Ca13Mg3O16 (P21); ML-HSE06; predicted band gap with spin-orbit coupling 5.45 eV
Mg6Ge2Si (Immm); ML-HSE06; predicted band gap with spin-orbit coupling 0.46 eV
AuInS₂ (I4̄2m); ML-HSE06; predicted band gap with spin-orbit coupling 2.65 eV
Zn₂Ag₄BiAs₃ (P4̄m2); ML-r2SCAN+rVV10; predicted band gap with spin-orbit coupling 0.00 eV
Ba₂BiSnO₆ (P2₁/c); ML-HSE06; predicted band gap with spin-orbit coupling 0.11 eV
Sb₃F₈ (P2₁/c); ML-HSE06; predicted band gap with spin-orbit coupling 5.18 eV
HfZrBiAs (P6₃mc); ML-r2SCAN; predicted band gap with spin-orbit coupling 0.00 eV
Be₂BiGaSe₅ (Cmc2₁); ML-HSE06; predicted band gap with spin-orbit coupling 1.64 eV